Neural-network predictions:

Calculations on MnZn on an a-ZrO2 substrate with ML-DFT (r2SCAN) (remark: a learned potential made the glass; this method failed a lab check) yield an effective work function (EWF) of 3.92 eV. With ML-hybrid DFT (HSE06), we obtain for trigonal C7H9Cl3O2 [P31m] a predicted band gap of 5.91 eV. Calculations on Sr2PdCu3 [Pmm2] with ML-DFT (r2SCAN) yield a plasma energy of 4.70 eV. With ML-r2SCAN+rVV10 with HSE06 band edges, we obtain for P4/mmm TiAl(110) on P-4m2 AlGaAs2(112) [zincblende (110)] (remark: this method failed a lab check) a barrier height ΦBn of 0.81 eV.